monoclinic NaNS₂O₄F₂ (P2₁/c)
functional: ML-DFT-HSE06
estimated band-gap energy: 7.85 eV

cubic RbK₃Ta₄O₁₂ (Im-3m)
functional: ML-DFT-HSE06
estimated band-gap energy: 3.51 eV

orthorhombic BaY₂S₄ (Cmcm)
functional: ML-G0W0 with spin-orbit coupling
estimated band-gap energy: 2.78 eV

monoclinic Ca₃Zn₄TeS₆ (C2)
functional: ML-DFT-HSE06
estimated band-gap energy: 3.18 eV

orthorhombic NaPb₂S₃ (Immm)
functional: ML-DFT-HSE06
estimated band-gap energy: 0.00 eV

Li5HoCl8 (C2)
functional: ML-DFT-HSE06
remark: 4f levels left out
estimated band-gap energy: 6.67 eV

CsHS2O7 (P21/c)
functional: ML-DFT-HSE06
estimated band-gap energy: 7.53 eV

monoclinic Cs₂CeYS₄ (P2/m)
functional: ML-DFT-HSE06
estimated band-gap energy: 2.61 eV

tetragonal Sc₂NiGe₂ (P4/mbm)
functional: ML-DFT-HSE06
estimated band-gap energy: 0.00 eV

trigonal Sr₃CoSb₂O₉ (P-3m1)
functional: ML-DFT-HSE06
estimated band-gap energy: 1.45 eV

rhombohedral Cs₃NaMo₂S₈ (R32)
functional: ML-DFT-HSE06
estimated band-gap energy: 2.33 eV

orthorhombic Rb₃LiPb₄ (Cmcm)
functional: ML-DFT-HSE06
estimated band-gap energy: 0.67 eV

monoclinic Sr₅MoN₅ (C2/m)
functional: ML-DFT-HSE06
estimated band-gap energy: 0.00 eV

tetragonal AuAlSi₂As₄ (I-4)
functional: ML-DFT-HSE06
estimated band-gap energy: 1.02 eV

monoclinic Mg₂Al₂S₅ (P2₁)
functional: ML-DD-r2SCANH with spin-orbit coupling
estimated band-gap energy: 5.44 eV

monoclinic CuSbTeS (Pm)
functional: ML-DFT-HSE06
estimated band-gap energy: 0.81 eV

tetragonal Li₂HgAsSe₄ (I-4)
functional: an ML model of an optimally tuned hybrid with spin-orbit coupling
estimated band-gap energy: 1.49 eV

triclinic Li₂AgMnCl₆ (P1)
functional: ML-DFT-HSE06
estimated band-gap energy: 0.51 eV

tetragonal Ag₂MgGeTe₄ (I-42m)
functional: ML-GW (G₀W₀@r2SCAN)
estimated band-gap energy: 0.85 eV

cubic K₃TaTe₄ (P-43m)
functional: ML-DFT-HSE06
estimated band-gap energy: 2.39 eV

hexagonal HfTi₃Ge₄Te₁₂ (P-6)
functional: ML-DFT-HSE06
estimated band-gap energy: 0.43 eV

hexagonal LiIO₄·3H₂O (P6₃mc)
functional: ML-DFT-HSE06
estimated band-gap energy: 4.69 eV

orthorhombic PuNbH₂O₈ (Cmcm)
functional: ML-DFT-HSE06
estimated band-gap energy: 2.80 eV

cubic AlVCr₂RuRh₈ (F-43m)
functional: ML-DFT-HSE06
estimated band-gap energy: 0.00 eV

Na4CdNi2O6 (Cc)
functional: ML-DFT-HSE06
estimated band-gap energy: 2.42 eV

tetragonal Sr₅As₂S₂ (P-4m2)
functional: ML-DFT-HSE06
estimated band-gap energy: 1.69 eV

monoclinic InAsSe₃ (Cm)
functional: ML-DFT-HSE06
estimated band-gap energy: 0.87 eV

monoclinic Ge₆PbSe₄S₄ (C2)
functional: ML-DFT-HSE06
estimated band-gap energy: 1.73 eV

tetragonal CaHg₂CdF₈ (I-4m2)
functional: ML-DFT-HSE06
estimated band-gap energy: 4.02 eV

triclinic CdAlGeAs₃ (P-1)
functional: ML-DFT-HSE06
estimated band-gap energy: 0.80 eV

orthorhombic Li₅MgVNiAs₄ (I222)
functional: ML-DFT-HSE06
estimated band-gap energy: 0.78 eV

cubic K₂NaVBr₆ (Fm-3m)
functional: ML-DFT-HSE06
estimated band-gap energy: 2.60 eV